Estimates from a network trained on simulations

ML-r2SCAN run on WTiK₂O₆ in No. 166, (101̄0) face finished: ionization energy = 5.34 eV
ML-r2SCAN+rVV10 with HSE06 band edges run on Ta₂O₅(110)/NaMgAs(001) interface finished: valence offset (film less substrate) = -3.09 eV
ML-r2SCAN+rVV10 with HSE06 band edges run on CoAl₂O₄(111)/SiO₂(101) [P4₁2₁2] interface finished: valence offset (film less substrate) = 2.80 eV
ML-r2SCAN run on Li6InGe8Br24 in C2, (100) surface finished: ionization energy = 6.08 eV